Approximate values from a learned model (not first-principles results):

The (100) surface of Ba5Sb4 in Cmce (from the bulk band edges) was studied in ML-r2SCAN+rVV10, where its ionisation energy equals 4.38 eV.
Within ML-r2SCAN+U, Sr15Zn8SnIr8Pt48 in P1 is found to have an estimated band gap of 0.00 eV.
Fm-3m Ar(111) on Pn-3m Cu2O(110) was studied in ML-r2SCAN+rVV10 with HSE06 band edges, where its valence band offset ΔE_v (positive if lower in the substrate) equals -6.53 eV.
Within ML-r²SCAN, amorphous Nb53Al26La21 oxide (remark: a learned potential made the glass) is found to have a DC dielectric constant of 19.1.